K2HfV5As2O12 in P-3m1 was studied in ML-r2SCAN + SOC, where its CB spin splitting equals 0 meV.
SrLaTcN4 in P2_1/m, no. 11 was studied in ML-r2SCAN + SOC, where its CB spin splitting equals 0 meV.